ML estimates for possibly hypothetical materials.

formula	space group	case	method	remark	result
hexagonal TiNi4B	P6/mmm	-	ML-r2SCAN meta-GGA	-	shear modulus 93 GPa
SrCaTi2O6	R-3	-	ML-r²SCANh	without LO-TO splitting	highest zone-center phonon 739 cm-1
Ga (111)/Cr2O3 (01-12) contact	-	-	ML-r²SCAN+rVV10 with HSE06 band edges	this method failed a lab check	electron barrier 1.66 eV
rhombohedral ZnCaO2	R-3m	(11-26) surface plane, from the bulk band edges	ML-r2SCAN meta-GGA	-	ionization potential 4.80 eV
hexagonal Ti	P63/mmc	dilute limit of Sb doping	ML-r2SCAN meta-GGA	-	heat of solution from its element -1.33 eV
Y (0001) on a Mo2N (101) substrate	-	-	ML-r²SCAN+rVV10	this method failed a lab check	work of separation 3.65 J/m²
MoNi4 deposited on GaN (10-10)	-	-	ML-r2SCAN meta-GGA	-	interface energy 2.07 J/m²
amorphous Al44Nb37Ti19 oxide	-	-	ML-r²SCAN with HSE06's shift	a learned potential made the glass; this method failed a lab check	estimated Tauc gap 4.25 eV
Mg(ScF4)2	C2/c	-	ML-r²SCAN+U+rVV10	without LO-TO splitting	highest zone-center phonon 610 cm-1
triclinic La3V4Sn13	P-1	-	ML-r2SCAN meta-GGA	-	formation energy -0.34 eV/atom
orthorhombic RbSbCl4	Pbcm	(010) surface plane	ML-r2SCAN meta-GGA	-	surface energy 0.11 J/m2
rock-salt BeO	-	O diffusion via vacancies, ion charge: -2, path: the easiest	ML-r²SCAN on a learned potential's paths	-	migration barrier 2.15 eV
cubic Zn3Sn	Pm-3n	-	ML-r2SCAN meta-GGA	without LO-TO splitting	highest zone-center phonon 191 cm-1
monoclinic Ca3CuI3	P21/m	-	ML-r²SCAN+rVV10	-	bulk modulus 21.5 GPa
monoclinic Rb3PaGe2O8	Pm	neutral O vacancy, O-rich conditions	ML-r2SCAN meta-GGA	-	formation energy 3.32 eV
BaCuScTeSe2	Cmcm	(011) surface	ML-r²SCAN+rVV10	-	ionization potential 4.85 eV
cubic Bi12HfO20	I23	-	ML-r2SCAN meta-GGA	without LO-TO splitting	highest zone-center phonon 690 cm-1
orthorhombic AtBr2	Pnna	-	ML-HSE06 hybrid DFT	-	electronic permittivity 5.33
orthorhombic Y2ZrS5	Pnma	interstitial Zr diffusion, ion charge: 2, path: the easiest	ML-r²SCAN on a learned potential's paths	-	migration barrier 1.33 eV
Pt (100)/BaSe (100) contact	-	-	ML-r²SCAN+rVV10 with HSE06 band edges	this method failed a lab check	electron barrier 0.82 eV
orthorhombic Sc5Pd4O	Immm	-	ML-r2SCAN meta-GGA	-	resistivity at 300 K 36.4 μΩ cm
amorphous Si34Hf28Mg24Ca14 oxynitride with 39% N	-	-	ML-r²SCAN+rVV10	a learned potential made the glass	Young's modulus 129 GPa
Nd2Cd2SiSnP14	Pc	-	ML-HSEsol	-	static dielectric constant 14.6
YInO3/LaGa0.5In0.5O3 heterojunction on a (001) Y0.5Bi0.5Ga0.75Lu0.25O3 substrate	-	-	an ML model of a dielectric-dependent hybrid with spin–orbit coupling	this method failed a lab check	electron barrier from the first layer into the second 0.32 eV